# Predictions of a model fitted to DFT for real and hypothetical materials

We ran ML-r²SCAN with hybrid band edges on a MgO0.61N0.26/SiGe gate stack (remark: a learned potential made the glass; this method failed a lab check) and found that its conduction band offset ΔE_c (positive if lower in SiGe) is 0.73 eV.
We ran ML-r²SCAN with hybrid band edges on a Hf0.8Al0.2O1.9/1L MoSe2 gate stack (remark: a learned potential made the glass; this method failed a lab check) and found that its conduction band offset ΔE_c (positive if lower in MoSe2) is 1.92 eV.
We ran ML-r²SCAN with hybrid band edges on a Ti0.7Zr0.3O1.45N0.36/GaN gate stack (remark: a learned potential made the glass; this method failed a lab check) and found that its conduction band offset ΔE_c (positive if lower in GaN) is 0.31 eV.
When amorphous Tm0.8La0.2O1.29N0.14 on GaN is calculated with ML-r²SCAN with hybrid band edges (remark: a learned potential made the glass; this method failed a lab check; 4f levels left out), the conduction band offset ΔE_c (positive if lower in GaN) is 1.40 eV.
When a Ca0.8La0.2O1.1/InSb gate stack is calculated with ML-r²SCAN with hybrid band edges (remark: a learned potential made the glass; this method failed a lab check), the conduction band offset ΔE_c (positive if lower in InSb) is 2.74 eV.
We ran ML-r²SCAN with hybrid band edges on a Hf0.6Al0.4O1.8/1L MoS2 gate stack (remark: a learned potential made the glass; this method failed a lab check) and found that its conduction band offset ΔE_c (positive if lower in MoS2) is 2.39 eV.
We ran ML-r²SCAN with hybrid band edges on an Al0.6Si0.4O0.38N0.88/4H-SiC gate stack (remark: a learned potential made the glass; this method failed a lab check) and found that its conduction band offset ΔE_c (positive if lower in 4H-SiC) is 0.99 eV.
We ran ML-r²SCAN with hybrid band edges on amorphous Ga1O1.09N0.27 on 4H-SiC (remark: a learned potential made the glass; this method failed a lab check) and found that its conduction band offset ΔE_c (positive if lower in 4H-SiC) is -1.21 eV.
When amorphous B0.7Hf0.3O1.65 on GaN is calculated with ML-r²SCAN with hybrid band edges (remark: a learned potential made the glass; this method failed a lab check), the conduction band offset ΔE_c (positive if lower in GaN) is 3.44 eV.
When amorphous Ti0.8Mg0.2O1.8 on monolayer MoSe2 is calculated with ML-r²SCAN with hybrid band edges (remark: a learned potential made the glass; this method failed a lab check), the conduction band offset ΔE_c (positive if lower in MoSe2) is 0.45 eV.
When a Zr0.9Er0.1O1.95/1L WSe2 gate stack is calculated with ML-r²SCAN with hybrid band edges (remark: a learned potential made the glass; this method failed a lab check; 4f levels left out), the conduction band offset ΔE_c (positive if lower in WSe2) is 1.22 eV.
We ran ML-r²SCAN with hybrid band edges on a NbTaO5/InGaAs2 gate stack (remark: a learned potential made the glass; this method failed a lab check) and found that its conduction band offset ΔE_c (positive if lower in InGaAs2) is 1.60 eV.
We ran ML-r²SCAN with hybrid band edges on amorphous Hf2Tb2O7 on monolayer WS2 (remark: a learned potential made the glass; this method failed a lab check; 4f levels left out) and found that its conduction band offset ΔE_c (positive if lower in WS2) is 2.76 eV.
When a Sm2O3/Ge gate stack is calculated with ML-r²SCAN with hybrid band edges (remark: a learned potential made the glass; this method failed a lab check; 4f levels left out), the conduction band offset ΔE_c (positive if lower in Ge) is 2.30 eV.
When amorphous Ge0.8Dy0.2O1.9 on GaN is calculated with ML-r²SCAN with hybrid band edges (remark: a learned potential made the glass; this method failed a lab check; 4f levels left out), the conduction band offset ΔE_c (positive if lower in GaN) is 1.11 eV.
We ran ML-r²SCAN with hybrid band edges on a Ho0.8Ba0.2O1.4/AlGaAs2 gate stack (remark: a learned potential made the glass; this method failed a lab check; 4f levels left out) and found that its conduction band offset ΔE_c (positive if lower in AlGaAs2) is 1.00 eV.
We ran ML-r²SCAN with hybrid band edges on a Mg0.7Si0.3O0.95N0.24/GaN gate stack (remark: a learned potential made the glass; this method failed a lab check) and found that its conduction band offset ΔE_c (positive if lower in GaN) is 1.74 eV.
When amorphous Ta2Si2O9 on GaN is calculated with ML-r²SCAN with hybrid band edges (remark: a learned potential made the glass; this method failed a lab check), the conduction band offset ΔE_c (positive if lower in GaN) is 1.94 eV.
We ran ML-r²SCAN with hybrid band edges on a NdTaO4/4H-SiC gate stack (remark: a learned potential made the glass; this method failed a lab check; 4f levels left out) and found that its conduction band offset ΔE_c (positive if lower in 4H-SiC) is 0.33 eV.
We ran ML-r²SCAN with hybrid band edges on a Ti0.6Zn0.4O1.6/GaN gate stack (remark: a learned potential made the glass; this method failed a lab check) and found that its conduction band offset ΔE_c (positive if lower in GaN) is 0.93 eV.
When a Ti0.8Al0.2O1.63N0.18/1L WS2 gate stack is calculated with ML-r²SCAN with hybrid band edges (remark: a learned potential made the glass; this method failed a lab check), the conduction band offset ΔE_c (positive if lower in WS2) is 0.12 eV.
When amorphous Hf0.7Zn0.3O1.7 on GaN is calculated with ML-r²SCAN with hybrid band edges (remark: a learned potential made the glass; this method failed a lab check), the conduction band offset ΔE_c (positive if lower in GaN) is 1.50 eV.
We ran ML-r²SCAN with hybrid band edges on a Zn0.9Ta0.1O1.15/4H-SiC gate stack (remark: a learned potential made the glass; this method failed a lab check) and found that its conduction band offset ΔE_c (positive if lower in 4H-SiC) is -1.51 eV.
When a La0.6Zr0.4O1.7/GaN gate stack is calculated with ML-r²SCAN with hybrid band edges (remark: a learned potential made the glass; this method failed a lab check), the conduction band offset ΔE_c (positive if lower in GaN) is 1.72 eV.
When a Si0.7Ga0.3O1.85/InGaP2 gate stack is calculated with ML-r²SCAN with hybrid band edges (remark: a learned potential made the glass; this method failed a lab check), the conduction band offset ΔE_c (positive if lower in InGaP2) is 2.42 eV.
We ran ML-r²SCAN with hybrid band edges on a Zr0.8Nd0.2O1.9/4H-SiC gate stack (remark: a learned potential made the glass; this method failed a lab check; 4f levels left out) and found that its conduction band offset ΔE_c (positive if lower in 4H-SiC) is 0.29 eV.
We ran ML-r²SCAN with hybrid band edges on a GaO1.29N0.14/4H-SiC gate stack (remark: a learned potential made the glass; this method failed a lab check) and found that its conduction band offset ΔE_c (positive if lower in 4H-SiC) is -1.13 eV.
When a Sn0.7La0.3O1.85/4H-SiC gate stack is calculated with ML-r²SCAN with hybrid band edges (remark: a learned potential made the glass; this method failed a lab check), the conduction band offset ΔE_c (positive if lower in 4H-SiC) is -1.40 eV.
We ran ML-r²SCAN with hybrid band edges on amorphous Ge2Nb2O9 on Ge (remark: a learned potential made the glass; this method failed a lab check) and found that its conduction band offset ΔE_c (positive if lower in Ge) is 1.44 eV.
When a HfTiO4/GaP gate stack is calculated with ML-r²SCAN with hybrid band edges (remark: a learned potential made the glass; this method failed a lab check), the conduction band offset ΔE_c (positive if lower in GaP) is 0.54 eV.
We ran ML-r²SCAN with hybrid band edges on an InPO4/4H-SiC gate stack (remark: a learned potential made the glass; this method failed a lab check) and found that its conduction band offset ΔE_c (positive if lower in 4H-SiC) is 0.12 eV.
When amorphous Si1O1.71N0.19 on AlGaAs2 is calculated with ML-r²SCAN with hybrid band edges (remark: a learned potential made the glass; this method failed a lab check), the conduction band offset ΔE_c (positive if lower in AlGaAs2) is 2.81 eV.